| Formula | Space group | Case | Method | Result |
|---|---|---|---|---|
| Ga2Se2Te | Imm2 | - | ML-r2SCAN+rVV10 and r2SCAN | max. e31,f (clamped film) 0.18 C m⁻² |
| LiIn6SbSe12 | P-1 | - | ML-r2SCAN+rVV10 | hole DOS effective mass 3.8 mₑ |
| Sr2(Se2O5)(SeO3) | #2 | - | ML-r²SCAN | Froehlich coupling parameter of the electron polaron 7 |
| K4As2Se5 | #8 | - | ML-r2SCAN + SOC | CB spin splitting 5 meV |
| LaPdGaGe2 | I-4m2 | - | ML-r²SCAN | reflectance at a wavelength of 650 nm 56 % |
| Ca14Eu3Mn12V3O48 | P312 | - | ML-r2SCAN+U | reflectance at a wavelength of 550 nm 18 % |
| Ba2GeTe3 | P-3m1 | - | ML-r2SCAN + SOC | coefficient α of the SOC-induced valence-band spin splitting 0.000 eV Å |
| K2CrO3(SeO4) | #14 | - | ML-r2SCAN + SOC | coefficient α of the SOC-induced valence-band spin splitting 0.000 eV Å |
| Ti2Ni2Mg3 | #166 | - | ML-r²SCAN | vl 5.8 km/s |
| LiBiW2O8 | #2 | - | ML-r²SCAN | binding energy per atom relative to free atoms (SOC included) 5.5 eV per atom |
| Ni2Sn3O8 | #166 | - | ML-r2SCAN+U | elastic modulus c11 252 GPa |
| Pd6AgBi2 | C2/m | - | ML-r²SCAN | daylight transmission at 10 nm thickness 26 % |
| Sr2Hf3Al6Cu8Ge4 | #22 | - | ML-r²SCAN | transverse contraction ratio 0.24 |
| Ba3P3N7 | #13 | - | ML-r²SCAN | IIR of the strongest band 3365 km/mol |
| Ba2PdV2O8 | C2/m | at 300 K | ML-r²SCAN | lattice thermal diffusivity 1.1 mm²/s |
| Na4Ge(P2S6)2 | C2/c | - | ML-r2SCAN+rVV10 | minimal lattice thermal conductivity (k_min) 0.53 W/m·K |
| Mg3NiRh2Zn3 | #189 | - | ML-r²SCAN | imaginary part of the dielectric constant due to interband transitions at 1.5 eV 20 |
| La2MnAl18Fe11 | Cmmm | - | ML-r²SCAN | dip reflectance 47 % |
| Ba2RhO3F | #129 | - | ML-r²SCAN | dip reflectance 14 % |
| Ca2MgSbAs | Cmc21 | - | ML-r2SCAN+rVV10 | energy offset of the second conduction band from the first 0.6 eV |
| PbMg18Hg17S36 | #5 | - | ML-r2SCAN+rVV10 | phonon band center 194 cm⁻¹ |
| NiGaO4 | I41md | - | ML-r²SCAN | rms electron group velocity at EF 1.8 ×10⁵ m/s |
| Sr3Au3In | Cmcm | - | ML-r²SCAN | net magnetic moment μ 0.00 Bohr magnetons per atom |
| Li3Mg4Sc3Se6S4O8 | #2 | - | ML-r2SCAN+U | estimated smallest direct gap 1.6 eV |